Estimated by a model fitted to DFT

| Formula | Functional | Interfacial work of separation [J/m²] |
|---|---|---|
| Fm-3m Rh$_2$P(111) deposited on I4/mcm Hf$_2$Ge(112) | estimated r2SCAN+rVV10 | 3.87 |
| P4$_1$2$_1$2 TeO$_2$(101) deposited on F-43m AgI(100) | estimated r2SCAN+rVV10 | 0.39 |